Estimated by a model fitted to DFT

compound	theory	remark	work of separation per unit area [J/m^2]
hexagonal Na3P(0001)/monoclinic In2Ge2O7(010) interface	ML-predicted r2SCAN+rVV10	-	2
tetragonal AgInS2(110)/tetragonal LaOF(100) interface	ML-predicted r2SCAN+rVV10	-	1.1
Pm-3m Ni3Si(100) on Pna21 BeSiN2(010)	ML-predicted r2SCAN+rVV10	this method failed a lab check: work of separation	2.9
Cmcm ZrSi(010) on Fm-3m Pt(111)	ML-predicted r2SCAN+rVV10	-	4.6
P63/mmc Cd(0001) on Cmc21 BaZnF4(110)	ML-predicted r2SCAN+rVV10	this method failed a lab check: work of separation	0.4
rhombohedral PtCoO2(0001)/cubic Cr(111) interface	ML-predicted r2SCAN+rVV10	-	5.6
rhombohedral Ni3S2(01-12)/cubic SiGe(110) interface	ML-predicted r2SCAN+rVV10	this method failed a lab check: work of separation	2.8
P63/mcm Hf5Si3(10-10) on Cmce P(010)	ML-predicted r2SCAN+rVV10	this method failed a lab check: work of separation	3.1
monoclinic Al2O3(100)/orthorhombic Pb2OClF(010) interface	ML-predicted r2SCAN+rVV10	-	0.3
hexagonal Na3As(0001)/cubic RbH(100) interface	ML-predicted r2SCAN+rVV10	-	0.4
cubic Cu(111)/rhombohedral CsICl2(11-20) interface	ML-predicted r2SCAN+rVV10	this method failed a lab check: work of separation	1.4
rhombohedral Sb2Te3(0001)/cubic BAs(111)B interface	ML-predicted r2SCAN+rVV10	-	0.3